Estimates for ideal, clean interfaces

Calculations on CrBr3 (0001) with a PbTi3O7 (001) overlayer with ML-r2SCAN+rVV10 yield an interfacial work of separation of 0.4 J/m^2.
With ML-r2SCAN+rVV10, we obtain for ZnSe (100) with a Ni3Sn4 (001) overlayer (remark: this method failed a lab check: work of separation) an interfacial work of separation of 0.8 J/m^2.
Calculations on InBi (001) with a TiGa3 (001) overlayer with ML-r2SCAN+rVV10 yield an interfacial work of separation of 1.3 J/m^2.
Calculations on Rh (111) with a Pd3Te2 (021) overlayer with ML-r2SCAN+rVV10 yield an interfacial work of separation of 2.8 J/m^2.
With ML-r2SCAN+rVV10, we obtain for P-4m2 HgCdTe2(112) [zincblende (110)] on P6/mmm Li3N(11-20) an interfacial work of separation of 1.4 J/m^2.
With ML-r2SCAN+rVV10, we obtain for hexagonal MoTe2 (0001) with an Au (110) overlayer (remark: this method failed a lab check: work of separation) an interfacial work of separation of 0.9 J/m^2.
Calculations on MoB (001) with a ZrTe3 (001) overlayer with ML-r2SCAN+rVV10 yield an interfacial work of separation of 1 J/m^2.
Calculations on F-43m ZnS(111)B on Fm-3m CaF2(111) with ML-r2SCAN+rVV10 yield an interfacial work of separation of 0.5 J/m^2.